Ir(110) contact to monolayer MoSi2N4 by ML-r2SCAN+rVV10 => unrelaxed work of separation W_sep 0.77 J/m²
HfTe2 contact to monolayer SnO by ML-r2SCAN+rVV10 => unrelaxed work of separation W_sep 0.20 J/m²
Tl(10-10) contact to monolayer ZrSe2 by ML-r2SCAN+rVV10 => unrelaxed work of separation W_sep 0.54 J/m²
Ni(111) contact to monolayer HfS2 by ML-r2SCAN+rVV10 => unrelaxed work of separation W_sep 1.34 J/m²
ZrSiS contact to monolayer WSe2 by ML-r2SCAN+rVV10 => unrelaxed work of separation W_sep 0.31 J/m²
ZrC(100) contact to monolayer GaS by ML-r2SCAN+rVV10 => unrelaxed work of separation W_sep 0.50 J/m²
In(001) contact to monolayer MoSe2 by ML-r2SCAN+rVV10 => unrelaxed work of separation W_sep 0.41 J/m²
Nb(100) contact to monolayer antimonene by ML-r2SCAN+rVV10 => unrelaxed work of separation W_sep 4.77 J/m²
ZrSiS contact to monolayer HfSe2 by ML-r2SCAN+rVV10 => unrelaxed work of separation W_sep 0.27 J/m²
As(01-12) contact to monolayer GeS by ML-r2SCAN+rVV10 => unrelaxed work of separation W_sep 0.40 J/m²
Ir(110) contact to monolayer InSe by ML-r2SCAN+rVV10 => unrelaxed work of separation W_sep 2.06 J/m²
monolayer h-BN on PtTe by ML-r2SCAN+rVV10 => unrelaxed work of separation W_sep 0.26 J/m²